# ML estimates (not calculations)

With ML-r2SCAN, we obtain for tetragonal ordered NiGa0.5Al0.5 [P4/mmm, No. 123] a plasma frequency of 7.09 eV. Calculations on monoclinic Y4Nb5Zn2Si4Rh5 [C2/m, No. 12] with ML-r2SCAN yield a plasma frequency of 2.22 eV.